Rough figures, taken from calculations and perturbed at random

When Ag interstitial carrying total charge +2 in InGaZnO4 (P2/m) (ordered crystalline, unpaired electrons: 1) is calculated with approximate HSE06 (remark: In r2SCAN a form with the displaced host atom further from the guest, or the host further rearranged, lies up to 0.2 eV below the lowest compact form), the kinetic barrier to long-range diffusion (along [0 1 0]) is 0.59 eV.

We ran approximate r2SCAN on Ru migration by the interstitial mechanism in ZrO2 (P21/c) (monoclinic, charge +4, unpaired electrons: 2) and found that its activation energy for migration (along [1 0 1]) is 3.17 eV.

When Ru atom at an interstitial site carrying total charge +2 in bixbyite Y2O3 is calculated with approximate HSE06 (remark: At the highest saddle the closed shell isn't the lowest electronic state; If the spin changes on the way, to 2 unpaired electrons, the barrier in r2SCAN could be as low as 3.00 eV; If the spin changes on the way, to 2 unpaired electrons, the barrier in HSE06 could be as low as 3.08 eV; If the spin changes on the way, to 4 unpaired electrons, the barrier in r2SCAN in the smaller cell could be as low as 3.35 eV), the migration barrier (in all three dimensions) is 3.49 eV.

When mobile interstitial Mo in the 0 charge state in bulk 2H-WS2 is calculated with approximate r2SCAN (remark: r2SCAN's barrier changed by -0.24 eV from the smaller supercell to the larger, so it may not be converged in the cell's size; In r2SCAN, at the lowest form or the saddle, the supercell's whole layers have slid past each other by 0.3 Å, which one atom in a real crystal can't cause, so the real barrier may differ), the hopping barrier for long-range diffusion (within the (0 0 1) plane) is 0.77 eV.

When interstitial hafnium diffusion in SiO2 (P3221) (α-quartz, charge +2) is calculated with approximate r2SCAN (remark: The lowest form's or the saddle's largest moves, in the smaller cell and then in HSE06, add up to over 0.8 Å, so HSE06's value is less sure; At the highest saddle the closed shell isn't the lowest electronic state), the rate-limiting migration barrier (along [0 0 1]) is 1.17 eV.

We ran approximate r2SCAN on N interstitial in the +3 charge state in anatase TiO2 and found that its hopping barrier for long-range diffusion (in all three dimensions) is 1.33 eV.

We ran approximate r2SCAN on the +5 state of the Ta interstitial in HfZrO4 (Pc) (ordered ferroelectric) (remark: The r2SCAN search in the smaller supercell gave a path whose top lies 0.3 eV above this path's highest saddle in that same cell; r2SCAN's barrier changed by -0.65 eV from the smaller supercell to the larger, so it may not be converged in the cell's size) and found that its migration energy (along [1 0 -1]) is 2.86 eV.

We ran approximate r2SCAN on B(La) diffusing via V(La) carrying total charge -3 in hexagonal La2O3 and found that its diffusion barrier (within the (0 0 1) plane) is 1.59 eV.

We ran approximate r2SCAN on S hopping via vacancies in HfO2 (Pca21) (polar orthorhombic, on O's site, paired with a vacancy of O, charge 0) (remark: At the highest saddle the closed shell isn't the lowest electronic state) and found that its rate-limiting migration barrier (along [1 0 0]) is 2.94 eV.

When Zr_i^+2 in BeO (P63mc) (wurtzite) is calculated with approximate r2SCAN (remark: If the spin changes on the way, to 2 unpaired electrons, the barrier in r2SCAN could be as low as 1.98 eV), the hopping barrier for long-range diffusion (within the (0 0 1) plane) is 2.55 eV.

When the -1 state of interstitial B in YOF (R-3m) (rhombohedral) is calculated with approximate r2SCAN (remark: At the lowest form the closed shell isn't the lowest electronic state), the hopping barrier for long-range diffusion (within the (0 0 1) plane) is 1.37 eV.

We ran approximate r2SCAN on H(i), q = +1 in rutile SnO2 and found that its diffusion barrier (along [0 0 1]) is 0.87 eV.